Rough figures, taken from calculations and perturbed at random

When the hafnium vacancy in monoclinic hafnia is calculated with approximate HSE06 (remark: v_Hf(+1) can rearrange into a lower defect; the host may rearrange around v_Hf(+1); a lower state of v_Hf(+1) may be missing; the host may rearrange around v_Hf(0)), the donor level (+/0) above Ev is 0.99 eV.

We ran approximate HSE06 on hydrogen at an interstitial site adjacent to a substitutional magnesium impurity at the boron site in c-boron nitride and found that its binding energy Eb for Mg_B⁻ + Hᵢ⁻ -> (Mg_B-Hᵢ)²⁻ (positive if bound) is 0.15 eV.

When vacancy-assisted diffusion of substitutional beryllium on aluminum sites in aluminum nitride (No. 186) (wurtzite, q=-4) is calculated with approximate HSE06 (remark: The guest and the vacancy have formal charges of one sign, so they may repel, and be kept together only by the definition), the migration energy for two-dimensional diffusion in the (0 0 1) plane is 2.2 eV.

We ran approximate HSE06 on a vacancy of Si next to interstitial H in α-quartz SiO2 (P3221) (remark: v_Si–H_i(-1) may not be converged; the host may rearrange around v_Si(-2)) and found that its binding energy Eb for V_Si²⁻ + Hᵢ⁺ -> (V_Si-Hᵢ)⁻ (positive if bound) is 4.71 eV.

We ran approximate HSE06 on a substitutional nitrogen impurity at the oxygen site in HZO (No. 7) (alloy with ordered site occupancy) and found that its transition level (+/-) above Ev is 2.24 eV.

We ran approximate HSE06 on a vacancy of Ga next to a vacancy of N in wurtzite GaN (P63mc) and found that its donor level (+/0) above Ev is 1.05 eV.

We ran approximate HSE06 on a substitutional oxygen impurity at the carbon site adjacent to a carbon-on-silicon antisite in 4H-silicon carbide (No. 186) and found that its binding energy Eb for C_Si⁰ + O_C⁰ -> (C_Si-O_C)⁰ (positive if bound) is 2 eV.

When a substitutional germanium impurity at the zirconium site adjacent to a substitutional gallium impurity at the zirconium site in m-zirconium dioxide is calculated with approximate HSE06, the transition level (-/3-) above Ev is 3.61 eV.